# Machine-learning estimates for real and hypothetical materials

Ba2La3Si7 [Cmcm, No. 63] / ML-r2SCAN meta-GGA / average linear thermal expansivity at T = 300 K: 12.7 ppm/K
amorphous Al46Ta34P20 oxide / ML-r2SCAN with HSE06's shift (remark: a learned potential made the glass; this method failed a lab check) / predicted Tauc optical gap: 5.05 eV
K2MgH4 [I4/mmm], Ru on Mg's site / ML-r2SCAN with HSE06 band edges (remark: further charges may be stable) / acceptor ionization energy (0/-): 3.77 eV
Mo(111)–ML MoTe2 interface / ML-r2SCAN+rVV10 with HSE06 band edges (remark: this method failed a lab check) / Schottky barrier to the conduction band: 0.63 eV
MgZnSi2As4 [I-4, No. 82] / ML-r2SCAN meta-GGA / mean κ_lat at 300 K with no phonon–isotope scattering (r2SCAN phonon BTE): 17.3 W m-1 K-1
AgMgAlTe3 [C2221, No. 20] / ML-HSE06 hybrid DFT / predicted band gap: 2.38 eV
tetragonal Ba2SnO4(001)/trigonal CaI2(0001) stack / ML-r2SCAN+rVV10 with HSE06 band edges / valence band lineup (film measured from the substrate): 1.89 eV
Bi3Sb2As15 [P63cm, No. 185] / ML-HSE06+D3 / predicted band gap: 0.24 eV
TaSe2–ML BiOBr interface / ML-r2SCAN+rVV10 with HSE06 band edges (remark: this method failed a lab check) / Schottky barrier to the conduction band: 0.73 eV
Ca6SbAsPI3 [R-3m, No. 166] / ML-r2SCAN+rVV10 / mh*: 1.20 m0
LiMn2FeO4 [Ama2] / ML-r2SCAN+U and HSE06 / static dielectric constant: 10.8
ZnBiGaSe2S2 [P-1] / ML-r2SCAN meta-GGA / high-frequency dielectric constant: 7.53
amorphous Si52Ti48 oxynitride with 32% N / ML-r2SCAN meta-GGA (remark: a learned potential made the glass) / zero-frequency dielectric constant: 13.4
(10-14)-oriented AgGaO2 surface [R-3m, No. 166], from the bulk band edges / ML-r2SCAN meta-GGA / ionisation energy: 5.30 eV
Sr8GeBiTeN5 [P3, No. 143] / ML-HSE06 hybrid DFT / predicted band gap: 1.02 eV
cubic CaSe(100) covered by C49 ZrSi2(021) / ML-r2SCAN+rVV10 (remark: this method failed a lab check) / separation work: 0.54 J/m²
MgSn2Pd10Au6 [I-4, No. 82] / ML-r2SCAN meta-GGA / heat of formation: -0.31 eV atom⁻¹
Ba3Mg2CaO6 [P63mc, No. 186] / ML-r2SCAN meta-GGA / conduction-band effective mass: 0.71 m0
Be3Ga4Ge3B2N12 [Pc, No. 7] / ML-r2SCAN meta-GGA / conduction-band effective mass: 0.33 m0
FeTi2O6 [P42/mnm, No. 136], at 300 K / ML-r2SCAN+U / phonon thermal conductivity of the isotopically pure crystal: 4.9 W m-1 K-1
(0 2 1)-oriented CaRhMg2 surface [Cmcm, No. 63] / ML-r2SCAN meta-GGA / surface formation energy: 0.84 J/m²
amorphous HfYNbOxNy (Hf:Y:Nb = 72:18:10, O:N = 84:16) / ML-r2SCAN meta-GGA (remark: a learned potential made the glass) / zero-frequency dielectric constant: 21.7
NiSc5As8 [C2, No. 5] / ML-HSE06 hybrid DFT / heat of formation: -1.06 eV atom⁻¹
amorphous SiHfBOxNy (Si:Hf:B = 44:39:17, O:N = 94:6) / ML-r2SCAN+rVV10 (remark: a learned potential made the glass) / formation energy per atom (E_form): -3.03 eV atom⁻¹